Machine-learning estimates, not calculations

Task: estimate the ML-estimated r2SCAN+rVV10 result for TiRu(110) (Pm-3m)/La2Hf2O7(110) (Fd-3m) (remark: this method failed a lab check: work of separation).
Answer: work of separation 1.4 J m-2

Task: estimate the ML-estimated r2SCAN+rVV10 result for TaGe2(10-10) (P6222)/WC(10-10) (P-6m2).
Answer: work of separation 3.29 J m-2

Task: estimate the ML-estimated r2SCAN+rVV10 result for Pm-3m MgAu(111) on P-3m1 MgI2(0001) (remark: this method failed a lab check: work of separation).
Answer: work of separation 0.3 J m-2

Q: What does ML-estimated r2SCAN+rVV10 give for Bi2Al4O9(001) (Pbam)/SrTiN2(001) (P4/nmm)?
A: The work of separation is 0.91 J m-2.

Q: What does ML-estimated r2SCAN+rVV10 give for Fm-3m ThN(111) on P-31m InSiTe3(0001) (remark: this method failed a lab check: work of separation)?
A: The work of separation is 1.54 J m-2.

Task: estimate the ML-estimated r2SCAN+rVV10 result for TiSb2(101) (I4/mcm)/AuSn(10-10) (P63/mmc).
Answer: work of separation 1.12 J m-2

Q: What does ML-estimated r2SCAN+rVV10 give for Pnma Ni2Si(001) on I4/mcm Fe2B(001)?
A: The work of separation is 4.29 J m-2.

Task: estimate the ML-estimated r2SCAN+rVV10 result for TiAl(101) (P4/mmm)/YScO3(110) (Pnma) (remark: this method failed a lab check: work of separation).
Answer: work of separation 2.09 J m-2

Task: estimate the ML-estimated r2SCAN+rVV10 result for Mg2Sn(111) (Fm-3m)/Bi2Te2Se(0001) (R-3m).
Answer: work of separation 0.45 J m-2

Q: What does ML-estimated r2SCAN+rVV10 give for Pm-3m YAg(111) on Pm-3m TiRu(100)?
A: The work of separation is 3.5 J m-2.

Q: What does ML-estimated r2SCAN+rVV10 give for P63/mcm Y5Ge3(10-10) on I4/mmm Mn2Au(103)?
A: The work of separation is 2.39 J m-2.

Q: What does ML-estimated r2SCAN+rVV10 give for In(001) (I4/mmm)/Au(111) (Fm-3m)?
A: The work of separation is 1.81 J m-2.